* In0.1875Al0.125Ga0.6875Sb/GaSb on GaSb(001): ML-HSE06+SOC (remark: this method failed a lab check) conduction-band offset (GaSb minus In0.1875Al0.125Ga0.6875Sb) -0.03 eV
* In0.0625Al0.0625Ga0.875Sb/In0.0625Al0.9375As0.0625Sb0.9375 heterojunction (substrate: GaSb(001)): ML-HSE06+SOC (remark: this method failed a lab check) conduction-band offset (In0.0625Al0.9375As0.0625Sb0.9375 minus In0.0625Al0.0625Ga0.875Sb) 0.44 eV
* In0.8125Ga0.1875As/In0.125Ga0.875As heterojunction (substrate: In0.25Al0.75As(001)): ML-HSE06+SOC (remark: this method failed a lab check) conduction-band offset (In0.125Ga0.875As minus In0.8125Ga0.1875As) 0.33 eV
* In0.4375Al0.5625As0.75P0.25/In0.0625Al0.9375As0.875P0.125 on In0.4375Al0.5625As0.75P0.25(110): ML-HSE06+SOC (remark: this method failed a lab check) conduction-band offset (In0.0625Al0.9375As0.875P0.125 minus In0.4375Al0.5625As0.75P0.25) -0.03 eV
* In0.6875Ga0.3125P/Zn0.5Mg0.5S0.5Se0.5 on GaAs(001): ML-HSE06+SOC (remark: this method failed a lab check) conduction-band offset (Zn0.5Mg0.5S0.5Se0.5 minus In0.6875Ga0.3125P) 0.38 eV
* In0.75Ga0.25As/In0.625Al0.375As0.6875Sb0.3125 heterojunction (substrate: MgS0.5Te0.5(110)): ML-HSE06+SOC (remark: this method failed a lab check) conduction-band offset (In0.625Al0.375As0.6875Sb0.3125 minus In0.75Ga0.25As) 0.64 eV
* germanium/Si0.125Ge0.875 heterojunction (substrate: Si0.90625Ge0.09375(001)): ML-HSE06+SOC (remark: this method failed a lab check) conduction-band offset (Si0.125Ge0.875 minus Ge) -0.06 eV
* Si0.1875Ge0.6875Sn0.125/AlAs0.5P0.5 on Si(001): ML-HSE06+SOC (remark: this method failed a lab check) conduction-band offset (AlAs0.5P0.5 minus Si0.1875Ge0.6875Sn0.125) -0.18 eV
* In0.1875Ga0.8125As0.5625P0.4375/GaP on GaP0.6875Sb0.3125(001): ML-HSE06+SOC (remark: this method failed a lab check) conduction-band offset (GaP minus In0.1875Ga0.8125As0.5625P0.4375) -0.04 eV
* Si0.03125Ge0.96875/Si0.1875Ge0.8125 heterojunction (substrate: In0.25Ga0.75As(001)): ML-HSE06+SOC (remark: this method failed a lab check) conduction-band offset (Si0.1875Ge0.8125 minus Si0.03125Ge0.96875) 0.04 eV
* Si0.09375Ge0.90625/In0.1875Al0.8125As0.25P0.625Sb0.125 heterojunction (substrate: GaP(001)): ML-HSE06+SOC (remark: this method failed a lab check) conduction-band offset (In0.1875Al0.8125As0.25P0.625Sb0.125 minus Si0.09375Ge0.90625) -0.36 eV
* In0.625Al0.375P/In0.0625Al0.5625Ga0.375As0.875P0.125 heterojunction (substrate: InP(001)): ML-HSE06+SOC (remark: this method failed a lab check) conduction-band offset (In0.0625Al0.5625Ga0.375As0.875P0.125 minus In0.625Al0.375P) -0.06 eV
* Al0.1875Ga0.8125As/indium phosphide heterojunction (substrate: In0.25Al0.75As(001)): ML-HSE06+SOC (remark: this method failed a lab check) conduction-band offset (InP minus Al0.1875Ga0.8125As) -0.16 eV
* Si0.0625Ge0.9375/Si0.46875Ge0.53125 heterojunction (substrate: Si0.5Ge0.5(001)): ML-HSE06+SOC (remark: this method failed a lab check) conduction-band offset (Si0.46875Ge0.53125 minus Si0.0625Ge0.9375) -0.20 eV
* In0.75Al0.1875Ga0.0625As0.625Sb0.375/In0.1875Ga0.8125Sb on In0.375Ga0.625As(001): ML-HSE06+SOC (remark: this method failed a lab check) conduction-band offset (In0.1875Ga0.8125Sb minus In0.75Al0.1875Ga0.0625As0.625Sb0.375) 0.40 eV
* Zn0.25Mg0.75Se/In0.375Ga0.625As heterojunction (substrate: InP(001)): ML-HSE06+SOC (remark: this method failed a lab check) conduction-band offset (In0.375Ga0.625As minus Zn0.25Mg0.75Se) -0.89 eV
* In0.125Al0.875P/gallium phosphide heterojunction (substrate: AlAs0.3125P0.6875(001)): ML-HSE06+SOC (remark: this method failed a lab check) conduction-band offset (GaP minus In0.125Al0.875P) 0.32 eV
* In0.1875Ga0.8125As0.625P0.125Sb0.25/MgS0.9375Se0.0625 heterojunction (substrate: GaSb(110)): ML-HSE06+SOC (remark: this method failed a lab check) conduction-band offset (MgS0.9375Se0.0625 minus In0.1875Ga0.8125As0.625P0.125Sb0.25) 0.96 eV
* GaAs0.375Sb0.625/AlAs on In0.375Al0.625As(001): ML-HSE06+SOC (remark: this method failed a lab check) conduction-band offset (AlAs minus GaAs0.375Sb0.625) -0.05 eV
* zinc telluride/In0.1875Al0.8125As0.625Sb0.375 heterojunction (substrate: InP(001)): ML-HSE06+SOC (remark: this method failed a lab check) conduction-band offset (In0.1875Al0.8125As0.625Sb0.375 minus ZnTe) -0.38 eV
* Hg0.1875Cd0.8125Se0.125Te0.875/cadmium telluride heterojunction (substrate: Hg0.625Mg0.375Te(001)): ML-HSE06+SOC (remark: this method failed a lab check) conduction-band offset (CdTe minus Hg0.1875Cd0.8125Se0.125Te0.875) 0.39 eV
* In0.25Ga0.75As0.3125Sb0.6875/Al0.6875Ga0.3125P0.3125As0.6875 on InAs(001): ML-HSE06+SOC (remark: this method failed a lab check) conduction-band offset (Al0.6875Ga0.3125P0.3125As0.6875 minus In0.25Ga0.75As0.3125Sb0.6875) 0.11 eV
* Al0.75Ga0.25As0.375Sb0.625/AlAs on InP(001): ML-HSE06+SOC (remark: this method failed a lab check) conduction-band offset (AlAs minus Al0.75Ga0.25As0.375Sb0.625) -0.41 eV
* In0.0625Al0.8125Ga0.125As0.9375Sb0.0625/In0.125Al0.125Ga0.75Sb heterojunction (substrate: GaSb(001)): ML-HSE06+SOC (remark: this method failed a lab check) conduction-band offset (In0.125Al0.125Ga0.75Sb minus In0.0625Al0.8125Ga0.125As0.9375Sb0.0625) 0.19 eV